Machine-learned estimates follow: all values approximate what the named method would give, and none is a calculation or measurement. Some random noise has been added.

The value we adopt for the surrogate HSE06 defect-defect binding energy of wurtzite BeO with an interstitial Nb atom sitting right next to the Ag interstitial (remark: all defects neutral) is 0.3 eV.
If you need the neutral-pair binding energy for the Br-on-O substitution and substitutional Sb on the O site in adjacent positions in the hexagonal La2O3 lattice, surrogate HSE06 gives 2.4 eV.
When CdTe (F-43m) containing interstitial Cl and Co occupying one Cd site as nearest neighbours (remark: all defects neutral) is treated with surrogate HSE06, the defect-defect binding energy is about 2.09 eV.
Here the binding energy (drop in energy from two distant neutral defects to one neutral pair) for a pair of adjacent defects in tetragonal SrTiO3 comprising Mo occupying one Sr site and the S-on-O substitution is given by surrogate HSE06 as 1.1 eV.
The surrogate HSE06 prediction for the pair binding energy (neutral charge states, negative if unbound) of a defect pair in Ga2O3 with the Mg_Ga substitutional defect next to the Al_i defect is about 5.0 eV.
The neutral-pair binding energy (positive when the pair is more stable than its separate neutral parts) obtained with surrogate HSE06 for a single H atom replacing O and one Te atom in place of a host O atom side by side in rutile TiO2 is 0.0 eV.
For a system consisting of a pair of adjacent defects in hafnon, HfSiO4 comprising the Pt interstitial and Au at an interstitial site, the surrogate HSE06 pair dissociation energy (energy needed to split the neutral pair into isolated neutral defects) is 3.9 eV.
